Task: estimate the ML-r2SCAN+rVV10 result for amorphous Si75P17N8 oxide (remark: a learned potential made the glass).
Answer: Young's modulus (Y) 65 GPa

Q: What does ML-SCAN give for V3Bi2P2Rh3O20 in Cmmm?
A: The predicted bandgap is 0.38 eV.